Predictions of a model fitted to DFT for possibly hypothetical materials (not first-principles results):

- Nd2GeS4 (I-42d), (100) face: ML-DFT-r2SCAN (remark: 4f levels left out) ionization energy 4.94 eV
- KReH2Cl8 (P-1), (100) surface: ML-r2SCAN+rVV10 ionization energy 6.70 eV
- gallium monophosphide (P63mc), (10-10) face: ML-DFT-r2SCAN ionization energy 5.42 eV
- Na3AlP2 (Cmce), (221) face: ML-r2SCAN+rVV10 ionization energy 3.27 eV